Rough figures, taken from calculations and perturbed at random

We ran approximate HSE on a pair made of silicon-site phosphorus and silicon-site phosphorus (PSi–PSi) in disilicon dinitride oxide (Cmc21, No. 36) and found that its Eb for EF = Ev + Eg/2 (energy cost of separating the pair) is -0.16 eV.
When an oxygen–zirconium divacancy (VO–VZr) in HZO (Pc, No. 7) (ordered alloy) is calculated with approximate HSE (remark: v_Zr can rearrange into a lower defect), the Eb for V_O^{+1} + V_Zr^{-4} -> (V_O–V_Zr)^{-3} (energy cost of separating the pair) is 1.68 eV.
When Mo on In's site next to interstitial F in bixbyite In2O3 (Ia-3) is calculated with approximate HSE (remark: F_i can rearrange into a lower defect), the Eb for n-type limit, EF = Ec (energy cost of separating the pair) is 0.82 eV.
We ran approximate HSE on a pair made of oxygen-site nitrogen and lanthanum-site zirconium (NO–ZrLa) in hexagonal lanthanum oxide (P-3m1, No. 164) and found that its Eb for N_O^{-1} + Zr_La^{-1} -> (N_O–Zr_La)^{-2} (energy cost of separating the pair) is 0.43 eV.
When Mg on Ti's site next to Nb on Ti's site in rutile TiO2 (P42/mnm) is calculated with approximate HSE (remark: sensitive to the host's soft mode), the Eb for neutral defects (energy cost of separating the pair) is 2.51 eV.
When a pair made of hafnium-site tungsten and a hafnium vacancy (WHf–VHf) in baddeleyite-type hafnium oxide is calculated with approximate HSE (remark: W_Hf–v_Hf(+2) can rearrange into a lower defect; the host may rearrange around W_Hf–v_Hf(+2); a lower state of W_Hf–v_Hf(+2) may be missing; W_Hf–v_Hf can rearrange into a lower defect; v_Hf(+1) can rearrange into a lower defect; the host may rearrange around v_Hf(+1); a lower state of v_Hf(+1) may be missing), the Eb for Fermi level at the host's own trapped hole's level (energy cost of separating the pair) is -0.93 eV.
We ran approximate HSE on a pair made of gallium-site lithium and gallium-site manganese (LiGa–MnGa) in wurtzite gallium nitride (P63mc, No. 186) and found that its Eb for Li_Ga^{-2} + Mn_Ga^{-1} -> (Li_Ga–Mn_Ga)^{-3} (energy cost of separating the pair) is -1.5 eV.
We ran approximate HSE on a pair made of carbon-site boron and silicon-site beryllium (BC–BeSi) in 4H-silicon carbide (remark: B_C–Be_Si(+2) can rearrange into a lower defect; B_C–Be_Si(+2) has rearranged away from the named sites; B_C–Be_Si can rearrange into a lower defect) and found that its Eb for B_C^{+1} + Be_Si^{0} + h⁺ -> (B_C–Be_Si)^{+2} (energy cost of separating the pair) is 2.9 eV.
When a pair made of germanium-site aluminum and oxygen-site nitrogen (AlGe–NO) in hexagonal germanium dioxide is calculated with approximate HSE, the Eb for Al_Ge^{0} + N_O^{0} -> (Al_Ge–N_O)^{0} (energy cost of separating the pair) is 0.9 eV.
When a pair made of titanium-site niobium and an oxygen vacancy (NbTi–VO) in antiferrodistortive strontium titanate is calculated with approximate HSE (remark: sensitive to the host's soft mode; the perfect host can distort, which the reference lacks), the Eb for Nb_Ti^{+1} + V_O^{+2} -> (Nb_Ti–V_O)^{+3} (energy cost of separating the pair) is -0.62 eV.
We ran approximate HSE on a pair made of a silicon antisite on the nitrogen site and a nitrogen vacancy (SiN–VN) in β-silicon nitride and found that its Eb for neutral defects (energy cost of separating the pair) is 3.21 eV.
We ran approximate HSE on C on B's site next to a vacancy of B in BN (F-43m) and found that its Eb for neutral defects (energy cost of separating the pair) is 4.46 eV.
When Mg on In's site next to S on P's site in zinc-blende InP (F-43m) is calculated with approximate HSE, the Eb for Mg_In^{-1} + S_P^{+1} -> (Mg_In–S_P)^{0} (energy cost of separating the pair) is 0.87 eV.
When a pair made of gallium-site germanium and gallium-site tin (GeGa–SnGa) in monoclinic gallium oxide is calculated with approximate HSE, the Eb for Ge_Ga^{+1} + Sn_Ga^{+1} -> (Ge_Ga–Sn_Ga)^{+2} (energy cost of separating the pair) is -0.88 eV.
When a pair made of aluminum-site germanium and aluminum-site scandium (GeAl–ScAl) in wurtzite aluminum nitride is calculated with approximate HSE, the Eb for Ge_Al^{-1} + Sc_Al^{0} -> (Ge_Al–Sc_Al)^{-1} (energy cost of separating the pair) is 0.4 eV.
We ran approximate HSE on Ag on Zn's site next to In on Zn's site in wurtzite ZnO (P63mc) and found that its Eb for Ag_Zn^{0} + In_Zn^{+1} -> (Ag_Zn–In_Zn)^{+1} (energy cost of separating the pair) is -0.03 eV.